Approximate values from a learned model for materials that may not exist:

When Fe1 Ga2 O7 Ru1 (space group Imma) (absolute temperature 300 K) is calculated with ML-r²SCAN+U, the lattice thermal conductivity along the c axis is 5.4 W m-1 K-1.
We ran ML-DFT (r2SCAN) on Ca2 N3 Nb1 (space group Cmce) (absolute temperature 300 K) and found that its lattice thermal conductivity along the c axis is 5.4 W m-1 K-1.
We ran ML-r²SCAN+U+rVV10 on Ag1 F3 O1 (space group Cm) (absolute temperature 300 K) and found that its lattice thermal conductivity along the c axis is 1.15 W m-1 K-1.
When ytterbium borate (space group R3̄c) (absolute temperature 300 K) is calculated with ML-DFT (r2SCAN), the lattice thermal conductivity along the c axis is 5.3 W m-1 K-1.
When Ba1 Li2 Mg1 O8 V2 (space group P3̄) (absolute temperature 300 K) is calculated with ML-DFT (r2SCAN), the lattice thermal conductivity along the c axis is 2.65 W m-1 K-1.
We ran ML-DFT (r2SCAN) on N27 Rb3 Ti8 Y12 (space group Cmcm) (absolute temperature 300 K) and found that its lattice thermal conductivity along the c axis is 3.25 W m-1 K-1.
When ordered HfSe₁.₅Te₀.₅ (space group Pmn2₁) (absolute temperature 300 K) is calculated with ML-r²SCAN+rVV10, the lattice thermal conductivity along the c axis is 1.14 W m-1 K-1.
We ran ML-r²SCAN+U on BaSrMn2O5 (space group P4/mmm) (at 300 K) and found that its lattice thermal conductivity along the c axis is 5.9 W m-1 K-1.
We ran ML-DFT (r2SCAN) on Cu2InBSe3S (space group P1) (at 300 K) and found that its lattice thermal conductivity along the c axis is 3.7 W m-1 K-1.
We ran ML-DFT (r2SCAN) on B1 N9 Si4 Zn4 (space group P6₃/mmc) (absolute temperature 300 K) and found that its lattice thermal conductivity along the c axis is 23.9 W m-1 K-1.
We ran ML-r²SCAN+rVV10 on RbCuThS3 (space group Cmcm) (at 300 K) and found that its lattice thermal conductivity along the c axis is 1.70 W m-1 K-1.
When Ni1 O20 Si1 Te1 W5 (space group Pmmm) (absolute temperature 300 K) is calculated with ML-r²SCAN+U, the lattice thermal conductivity along the c axis is 1.99 W m-1 K-1.
When C1 Ga2 O1 (space group P4̄m2) (absolute temperature 300 K) is calculated with ML-DFT (r2SCAN), the lattice thermal conductivity along the c axis is 34.0 W m-1 K-1.
When chalcopyrite BeSnP₂ (absolute temperature 300 K) is calculated with ML-DFT (r2SCAN), the lattice thermal conductivity along the c axis is 35.2 W m-1 K-1.
When ordered Mg₁.₅Zn₀.₅Sc₃NO₉ (space group Amm2) (absolute temperature 300 K) is calculated with ML-DFT (r2SCAN), the lattice thermal conductivity along the c axis is 3.7 W m-1 K-1.
When O6 Ti1 Zr2 (space group C2/m) (absolute temperature 300 K) is calculated with ML-r²SCAN+rVV10, the lattice thermal conductivity along the c axis is 4.4 W m-1 K-1.
When La2 Li1 O6 Ta1 (space group P2₁/c) (absolute temperature 300 K) is calculated with ML-DFT (r2SCAN), the lattice thermal conductivity along the c axis is 2.09 W m-1 K-1.
When BiAlO3 (space group Pna21) (at 300 K) is calculated with ML-DFT (r2SCAN), the lattice thermal conductivity along the c axis is 3.05 W m-1 K-1.
When F10 Nb2 Ti1 U1 (space group Fddd) (absolute temperature 300 K) is calculated with ML-DFT (r2SCAN), the lattice thermal conductivity along the c axis is 2.32 W m-1 K-1.
When Bi1 Se2 Zn1 (space group Pnma) (absolute temperature 300 K) is calculated with ML-r²SCAN+rVV10, the lattice thermal conductivity along the c axis is 1.10 W m-1 K-1.
When CdIn4P4S (space group R3m) (at 300 K) is calculated with ML-r²SCAN+rVV10, the lattice thermal conductivity along the c axis is 15.3 W m-1 K-1.
When Nb1 O6 Sb1 Zr1 (space group P4₂nm) (absolute temperature 300 K) is calculated with ML-r²SCAN+U, the lattice thermal conductivity along the c axis is 2.50 W m-1 K-1.
When Sn2Hg2GePt3S9 (space group P-31m) (at 300 K) is calculated with ML-r²SCAN+rVV10, the lattice thermal conductivity along the c axis is 0.60 W m-1 K-1.
We ran ML-DFT (r2SCAN) on Ru1 Se3 Sr1 (space group C2/m) (absolute temperature 300 K) and found that its lattice thermal conductivity along the c axis is 2.46 W m-1 K-1.